Estimates for ideal, clean interfaces

ML-estimated r²SCAN+rVV10 predicts that a film of Cu(111) on Ba5Sb4(201) (remark: this method failed a lab check: work of separation) has a work of separation of 1.5 J/m^2.
ML-estimated r²SCAN+rVV10 predicts that V(110) on a LiCl(001) (rock salt structure) substrate (remark: this method failed a lab check: a work of adhesion's change between two substrates) has a work of separation of 0.46 J/m^2.
ML-estimated r²SCAN+rVV10 predicts that a film of Ni3P(110) on Ir(100) has a work of separation of 3.96 J/m^2.
ML-estimated r²SCAN+rVV10 predicts that TiAl(101) on an YSi(111) (CrB structure) substrate (remark: this method has passed no lab check, and failed one on pairs that react) has a work of separation of 2.39 J/m^2.
ML-estimated r²SCAN+rVV10 predicts that a film of CoSi2(111) on ZrSe2(0001) (remark: this method failed a lab check: work of separation) has a work of separation of 0.61 J/m^2.
ML-estimated r²SCAN+rVV10 gives Pm-3m VTc(111) on P63/mmc Li3P(10-10) (remark: this method failed a lab check: work of separation) a work of separation of 2.39 J/m^2.
ML-estimated r²SCAN+rVV10 gives Fm-3m Co2FeAl(110) on Fd-3m SrPd2(110) a work of separation of 2.87 J/m^2.
ML-estimated r²SCAN+rVV10 predicts that a film of Co2MnAl(100) on Ag(100) has a work of separation of 3.14 J/m^2.
ML-estimated r²SCAN+rVV10 predicts that a film of NiB(010) on RuO2(110) has a work of separation of 1.71 J/m^2.
ML-estimated r²SCAN+rVV10 predicts that a film of ScAs(100) on MoP(10-11) has a work of separation of 2.01 J/m^2.
ML-estimated r²SCAN+rVV10 predicts that a film of Pt2Te3(0001) on GaAs(111)B (remark: this method failed a lab check: work of separation) has a work of separation of 0.44 J/m^2.
ML-estimated r²SCAN+rVV10 predicts that a film of La10Si8O3(10-10) on PrPt2(111) has a work of separation of 2.61 J/m^2.
ML-estimated r²SCAN+rVV10 gives a film of TaNi2(110) on WB(001) a work of separation of 5.33 J/m^2.
ML-estimated r²SCAN+rVV10 gives Pm-3m PdCu3(111) on R-3c Ga2O3(10-11) (remark: this method failed a lab check: work of separation) a work of separation of 1.72 J/m^2.
ML-estimated r²SCAN+rVV10 predicts that CuAu(101) on an YTaO4(−111) (M′-fergusonite structure) substrate (remark: this method failed a lab check: a work of adhesion's change between two substrates) has a work of separation of 0.76 J/m^2.
ML-estimated r²SCAN+rVV10 gives a film of Hf2S(10-10) on Co2AlSi2(11-20) a work of separation of 2.61 J/m^2.
ML-estimated r²SCAN+rVV10 predicts that a film of Ti2AlN(0001) on YZn(111) has a work of separation of 3.58 J/m^2.
ML-estimated r²SCAN+rVV10 predicts that a film of Ti6O(0001) on CoPt(100) has a work of separation of 5.44 J/m^2.
ML-estimated r²SCAN+rVV10 gives Pm-3m NbRh3(100) on Fm-3m Fe3Si(100) a work of separation of 5.72 J/m^2.
ML-estimated r²SCAN+rVV10 predicts that a film of YRh2(111) on Os(10-11) has a work of separation of 4.44 J/m^2.
ML-estimated r²SCAN+rVV10 predicts that a film of TiH2(101) on CaCd2Sb2(0001) (remark: this method failed a lab check: work of separation) has a work of separation of 0.88 J/m^2.
ML-estimated r²SCAN+rVV10 predicts that Pa-3 ZnSe2(110) on Pa-3 MgSe2(110) has a work of separation of 1.44 J/m^2.
ML-estimated r²SCAN+rVV10 gives a film of TiGa3(112) on SeO2(100) (remark: this method failed a lab check: work of separation) a work of separation of 0.89 J/m^2.
ML-estimated r²SCAN+rVV10 predicts that Fm-3m NaCl(100) on C2/m MgMoO4(110) has a work of separation of 0.24 J/m^2.
ML-estimated r²SCAN+rVV10 predicts that I4/mmm Pt2Si(112) on Cmcm ScSi(010) has a work of separation of 3.18 J/m^2.
ML-estimated r²SCAN+rVV10 predicts that a film of V3Sb(100) on Ti5Te4(100) has a work of separation of 1.53 J/m^2.
ML-estimated r²SCAN+rVV10 gives a film of tetragonal YSi2(101) on Cu3AsS4(010) (remark: this method failed a lab check: work of separation) a work of separation of 2.35 J/m^2.
ML-estimated r²SCAN+rVV10 gives a film of Ti3InN(100) on BaO(100) (remark: this method failed a lab check: work of separation) a work of separation of 1.49 J/m^2.
ML-estimated r²SCAN+rVV10 predicts that I41/amd Mo2N(001) on Cmcm YSi(001) has a work of separation of 2.43 J/m^2.
ML-estimated r²SCAN+rVV10 gives Pm-3m BaSnO3(100) on P-43m Cu3TaTe4(100) a work of separation of 0.87 J/m^2.
ML-estimated r²SCAN+rVV10 gives a film of Pd13Te3(111) on TaGe2(0001) a work of separation of 3.43 J/m^2.
ML-estimated r²SCAN+rVV10 gives a film of fcc Co(110) on InSbS3(001) (remark: this method failed a lab check: work of separation) a work of separation of 2.42 J/m^2.